Estimated by a model fitted to DFT

At the ML-DFT-HSE06 level, an iron interstitial defect neighboring a sulfur vacancy in tungstenite (tungsten disulphide) (P6₃/mmc, #194) shows a binding energy (positive if they attract) (between neutral defects) of 1.97 eV. At the ML-DFT-HSE06 level, strontium at the hafnium position neighboring selenium at the oxygen position in monoclinic ordered Hf₀.₅Zr₀.₅O₂ (Pc, #7) (ordered alloy) shows a binding energy (positive if they attract) (between neutral defects) of 2.51 eV. According to ML-estimated DFT-HSE06, a nitrogen vacancy neighboring potassium at the silicon position in sinoite (disilicon dinitride oxide) has a binding energy (positive if they attract) (between neutral defects) of 5.99 eV. At the ML-estimated DFT-HSE06 level, Ge on C's site next to interstitial O in C (Fd-3m) shows a binding energy (positive if they attract) (Fermi level at the conduction band's bottom) of 0.66 eV.